Output of a DFT surrogate for real and hypothetical materials.

Crystal, Symmetry, Case, Method, Remark, Result
a-SiO2/a-HfO2 (oxide layer: 75% Sc + 25% Y), -, -, ML-r²SCAN, a learned potential made the glass; this method failed a lab check; the HfO2 is largely crystalline, threshold shift -0.188 V
ScMn2Ge2, I4/mmm, (103) surface, an ML model of the study of adsorption in HSE06 (starting from r2SCAN's structures), -, adsorption energy of H by HSE06 -0.08 eV
ordered Hg0.5Cd0.5Te, No. 115, "Li substitutional on Cd, in the growth environment that most promotes this defect", ML-r2SCAN+rVV10 with HSE06 band edges, further charges may be stable, formation energy with Fermi level in mid gap 0.28 eV
Ta (110) coating on Ta2O5 (111), -, -, ML-r2SCAN+rVV10, this method failed a lab check, work of separation 2.36 J/m²
Na3BiSe3, No. 217, T/K = 300, ML-r2SCAN+rVV10, -, isotopically pure lattice thermal conductivity 0.73 W/(m K)
Fm-3m TaC(100) on Fm-3m SrS(100), -, -, ML-r2SCAN+rVV10 with HSE06 band edges, this method failed a lab check, electron barrier 0.94 eV
RbBiSiO5, No. 33, -, ML-GW (G0W0 from r2SCAN), -, predicted band gap 3.45 eV
MnC2, No. 131, (101) face, ML-r²SCAN, -, surface energy 1.04 J/m²
Zr2N2Se, No. 194, S substitutional on N, ML-HSE06, further charges may be stable, transition level above valence band (+1/0) 1.16 eV
Li2Mg3BiSbTe, P3m1, -, ML-r2SCAN+rVV10, -, shear modulus 22.7 GPa
ordered KMg0.5Hg0.5Sb, No. 129, -, ML-r2SCAN+rVV10, -, bulk modulus 25.3 GPa
Mn2VO4(OH), No. 62, -, ML-r2SCAN+U, without LO-TO splitting, top optical phonon 3205 cm⁻¹
Al0.6875Ga0.3125As0.9375Sb0.0625/In0.25Al0.75P0.8125Sb0.1875 on GaAs(110), -, -, ML-HSE06 with spin–orbit coupling, this method failed a lab check, electron barrier from the first layer into the second -0.23 eV
HoHfAl12C3, No. 8, -, ML-r²SCAN, -, resistivity at 300 K 21.4 μΩ cm
ordered ZrS0.5Se0.5, No. 166, (11-23) face, ML-RPBE, -, adsorption energy of O by RPBE -1.52 eV
"EuSi2/Si (110), with segregated Ga", -, -, ML-r2SCAN with HSE06 band edges, this method failed a lab check, electron barrier 0.67 eV
Y8Zn2Ge2Pd3Ru2Au2, P3m1, "Pd and Ge on each other's sites, charge: 0", ML-r²SCAN, -, energy to exchange two nearby atoms 0.57 eV
Y2GeCu2, No. 127, "interstitial Cu diffusion, path: the easiest", ML-r2SCAN on a learned potential's paths, -, migration barrier 0.25 eV
1L SnSe2 in contact with AuAl2 (111), -, -, ML-r2SCAN+rVV10, -, unrelaxed work of separation 2.40 J/m²
Rb6LiSc14As7S14, No. 147, (10-10) face, ML-r2SCAN+rVV10, -, surface energy 0.79 J/m²
SrMgIr2Sn2, No. 164, -, ML-r²SCAN, -, energy of formation -0.49 eV per atom
Zr3Fe/a-HfO2 interface, -, -, ML-r²SCAN, a learned potential made the glass, unrelaxed work of separation 3.47 J/m²
Ta3PtC2, No. 194, -, "ML-r2SCAN, quasi-harmonic to first order", -, mean linear thermal expansion at 300 K by r2SCAN 6.3 10⁻⁶/K
Cd2SnP2Se, I-4m2, "Se migration by the vacancy mechanism, charge: -2, path: the easiest", ML-r2SCAN+rVV10 on a learned potential's paths, -, migration barrier 1.52 eV
beryllium titanate, No. 148, (10-10) face, ML-r²SCAN, -, ionization potential 7.33 eV
ordered In0.5Ga0.5Sb0.875P0.125, No. 84, -, ML-r2SCAN+rVV10, -, shear modulus 21.9 GPa
"PbSnxTi1−xO3 (x = 0.75)/CaHfO3 heterojunction, (001) orientation, at the in-plane lattice constant of KTaO3", -, -, an ML model of a dielectric-dependent hybrid with spin–orbit coupling, this method failed a lab check, electron barrier from the first layer into the second 2.44 eV
ordered Ti0.875Hf0.125N, No. 225, "vacancy-mediated N self-diffusion, path: the easiest", ML-r2SCAN on a learned potential's paths, -, migration barrier 3.35 eV
ordered Hg0.25Cd0.75S, No. 31, interstitial S, ML-r2SCAN+rVV10 with HSE06 band edges, further charges may be stable, transition level above valence band (+1/0) 0.61 eV
Ag2CdSiS4, No. 31, (010) face, ML-RPBE, -, adsorption energy of H2O by RPBE -0.32 eV
TlInGa2Se4, No. 97, -, ML-r2SCAN and PBEsol+U, -, electronic permittivity 10.8
Cu5Al5SiO12, Pm, -, ML-r2SCAN+U, -, hole mass 4.3 m_e